Estimates, from a fitted model

# ML-estimated formation enthalpy [eV per atom]; ML-estimated Young's modulus [gigapascals]
FeSeO4 = -1.18, 80
ErI4 = -1.32, 17
ScI3 = -1.40, 24
Sr2MnO2.95N0.05 = -2.71, 140
HgK2Se2 = -0.97, 25
Sc2Rb9As3I6O30 = -1.57, 48
Co6Sm2O7 = -1.89, 150
Sc0.97Fe0.03HO2 = -2.82, 140
MnIn = -0.02, 100
InHO = -0.96, 36
DyCe3Sb4 = -1.28, 80
AlEu2F7 = -4.06, 80
Bi2Ru5 = 0.21, 160
InKO2 = -1.87, 140
Br2P2PtO7 = -1.51, 40
Ta3C2 = -0.72, 410
AuRh7 = 0.05, 300
RhMg2 = -0.40, 100
Al3H5I2O12 = -1.71, 80
Mg2ZrO3 = -3.02, 270
B3FeO6 = -2.43, 280
CoBa3Cl3F6 (space group P63/m) = -3.27, 52
Na0.12Ni0.88O = -1.32, 210
Pd3CoO6 = -0.73, 150
SrWO3 = -2.58, 220
K3Pb4Br11 = -1.32, 19
Ga3Pr = -0.61, 100
Se5Pb2 = -0.29, 36
In2CeSb2 = -0.58, 65
AuPd2 = -0.05, 120
CuSeO4 = -0.82, 76
CrBi2O6 = -1.47, 74